| Formula | Space group | Case | Functional | Remark | Result |
|---|---|---|---|---|---|
| ErFeZn2 | P4/nmm | neutral Fe vacancy, Fe-rich | ML-DFT-r2SCAN | - | formation energy E_f 0.82 eV |
| film of Im-3m Ta(100) on F-43m BP(110) | - | - | ML-r2SCAN+rVV10 with HSE06 band edges | this method failed a lab check | electron barrier height 1.17 eV |
| interface between crystalline TaZr and amorphous ZrO2, with 7 interfacial O atoms per nm² | - | - | ML-DFT-r2SCAN | a learned potential made the glass; this method failed a lab check | effective work function 3.61 eV |
| Ag3PS4 | Pmn2_1 | - | ML-DFT-r2SCAN | - | electronic part of the relative permittivity at the r²SCAN level 6.38 |